Estimated by a model fitted to DFT

| formula | functional | remark | work per unit area to separate the interface into two free surfaces [J/m²] |
|---|---|---|---|
| Fd-3m TiW(110) [bcc (110)] on P63/mmc Ru(10-10) | ML-r²SCAN+rVV10 | - | 5.9 |
| FeAl6(001) [Cmcm]/NdZn(110) [Pm-3m] junction | ML-r²SCAN+rVV10 | - | 2.4 |
| P-6m2 WN(10-12) on Pnma TaVO5(100) | ML-r²SCAN+rVV10 | this method failed a lab check: work of separation | 1.3 |
| ZrB12(100) [Fm-3m]/Cu3Au(100) [Pm-3m] junction | ML-r²SCAN+rVV10 | - | 3.8 |
| TiSb2(101) [I4/mcm]/MgGeP2(110) [I-42d] junction | ML-r²SCAN+rVV10 | this method failed a lab check: work of separation | 1.2 |
| GeAsSe(001) [Pnna]/LiOH(001) [P4/nmm] junction | ML-r²SCAN+rVV10 | - | 0.2 |
| Sb(0001) [R-3m]/V8N(110) [P42/mnm] junction | ML-r²SCAN+rVV10 | - | 2.9 |
| Cu(110) [Fm-3m]/NbC(100) [Fm-3m] junction | ML-r²SCAN+rVV10 | - | 2.2 |
| HfH2(101) [I4/mmm]/Y2BiO2(101) [I4/mmm] junction | ML-r²SCAN+rVV10 | - | 1.3 |
| P-6m2 ZrTe(10-10) on R-3m YOF(0001) | ML-r²SCAN+rVV10 | this method failed a lab check: work of separation | 0.3 |
| ZrMo2(100) [Fd-3m]/ZrB12(110) [Fm-3m] junction | ML-r²SCAN+rVV10 | - | 5 |
| MgPd(100) [Pm-3m]/HoTe(100) [Fm-3m] junction | ML-r²SCAN+rVV10 | - | 2.1 |
| Ta2N(0001) [P-31m]/CaZn2As2(0001) [P-3m1] junction | ML-r²SCAN+rVV10 | this method failed a lab check: work of separation | 2.6 |
| NdHg(111) [Pm-3m]/Tc(0001) [P63/mmc] junction | ML-r²SCAN+rVV10 | - | 3 |
| FeB(001) [Pnma]/CuSbS2(001) [Pnma] junction | ML-r²SCAN+rVV10 | this method failed a lab check: work of separation | 2 |
| Im-3m Na(110) on Cmc21 Cs2S3(110) | ML-r²SCAN+rVV10 | this method failed a lab check: work of separation | 0.5 |
| BaMg2Sb2(10-11) [P-3m1]/Sr3GaN3(10-11) [P63/m] junction | ML-r²SCAN+rVV10 | - | 1 |
| MoP(10-10) [P-6m2]/LaPd3(111) [Pm-3m] junction | ML-r²SCAN+rVV10 | - | 2.5 |
| AgIn5Se8(001) [P-42m]/SrHfO3(101) [Pnma] junction | ML-r²SCAN+rVV10 | - | 0.7 |
| NiS(02-21) [R3m]/Zr9S2(101) [I41/amd] junction | ML-r²SCAN+rVV10 | - | 4.2 |
| Rh2P(100) [Fm-3m]/TiTe2(0001) [P-3m1] junction | ML-r²SCAN+rVV10 | - | 2 |
| Hf2S(0001) [P63/mmc]/TeO3(10-11) [R-3c] junction | ML-r²SCAN+rVV10 | this method failed a lab check: work of separation | 8.7 |
| TaTe2(20-1) [C2/m]/MoO2(010) [P21/c] junction | ML-r²SCAN+rVV10 | - | 0.4 |
| Ta2N(10-10) [P-31m]/Pd2B(010) [Pnnm] junction | ML-r²SCAN+rVV10 | - | 3.2 |
| NbRh3(100) [Pm-3m]/V8N(100) [P42/mnm] junction | ML-r²SCAN+rVV10 | - | 5.6 |
| MoO2(101) [P42/mnm]/V6C5(0001) [P3112] junction | ML-r²SCAN+rVV10 | - | 3.3 |
| P31c Si3N4(10-10) on P21/m ZrSe3(101) | ML-r²SCAN+rVV10 | - | 0.9 |
| V2AlC(10-10) [P63/mmc]/BaMg2As2(0001) [P-3m1] junction | ML-r²SCAN+rVV10 | this method failed a lab check: work of separation | 0.9 |
| P6/mmm ZrB2(10-11) on P63/mmc Zr2InN(10-10) | ML-r²SCAN+rVV10 | - | 1.8 |
| P63/mmc PdTe(10-10) on P42/mnm ZnSb2O6(101) | ML-r²SCAN+rVV10 | this method failed a lab check: work of separation | 0.6 |
| ZrAl3(001) [I4/mmm]/TaO2(100) [P42/mnm] junction | ML-r²SCAN+rVV10 | - | 2 |
| SrTiO3(110) [Pm-3m]/LaN(100) [Fm-3m] junction | ML-r²SCAN+rVV10 | - | 0.9 |